{"compound": "lead(111)/disilicon dinitride oxide (110) (sinoite type)", "method": "ML-r²SCAN+rVV10 with HSE06 band edges", "electron barrier [eV]": 4.2}
{"compound": "non-crystalline Al–Si–Se (17 at.% Al, 72 at.% Si and 11 at.% Se)", "method": "ML-r²SCAN+rVV10", "remark": "a learned potential made the glass", "Young's modulus [GPa]": 89}
{"compound": "YMg8Ni4", "space_group": "I4/mmm", "method": "ML-r2SCAN", "plasma frequency [eV]": 4.1}
{"compound": "lithium indium antimonide Li₃InSb₂", "space_group": "No. 206", "system": "(111) facet", "method": "ML-r2SCAN", "ionization energy [eV]": 4.0}
{"compound": "calcium niobium sulfide CaNb₂S₄", "space_group": "No. 57", "method": "ML-r2SCAN", "bulk modulus [GPa]": 86}
{"compound": "YPa2Ta13Ge2C6", "space_group": "P63/mcm", "system": "neutral C vacancy, C-rich", "method": "ML-r2SCAN", "formation energy [eV]": 2.7}
{"compound": "LaTi2Zn9", "space_group": "R-3m", "system": "(01-18) surface", "method": "ML-r2SCAN", "surface energy [J/m2]": 1.4}
{"compound": "calcium magnesium molybdenum nitride CaMgMo₂N₄", "space_group": "No. 194", "system": "(0001) facet", "method": "ML-r2SCAN", "ionization energy [eV]": 2.9}
{"compound": "Cd₂S₈Sr₅TeZn₂ (101)", "space_group": "No. 111", "method": "ML-r²SCAN+rVV10", "surface energy [J/m2]": 0.7}
{"compound": "largely disordered BaPt gate electrode on hafnium oxide", "method": "ML-r2SCAN", "remark": "a learned potential made the glass; this method failed a lab check", "effective work function [eV]": 3.4}
{"compound": "ordered Ge₀.₁₂₅Si₀.₈₇₅", "space_group": "No. 215", "system": "Al on the Ge site", "method": "ML-HSE06", "remark": "further charges may be stable", "transition level above valence band (0/-1) [eV]": 0.0}
{"compound": "La-Pt-Zn compound LaPt₂Zn₄", "space_group": "No. 166", "method": "ML-r2SCAN", "shear modulus [GPa]": 24}